Learned estimates of DFT results for real and hypothetical materials (not calculations)

[ML-r²SCAN+rVV10] FrCl (Fm-3m): phonon contribution to the Helmholtz free energy (T = 298 K) = -88 meV per atom
[ML-r²SCAN+rVV10] Sr2GaPd6 (Amm2): atomization energy per atom = 4.3 eV/atom
[ML-r²SCAN+rVV10] MgAg10Sn8 (Pm-3m): volume = 21 Å^3/atom
[ML-r2SCAN] PdCu3As (P2_1/m): volume-normalised absorption cross-section of a small spherical particle in water over 700–1350 nm = 4.8 μm²/μm³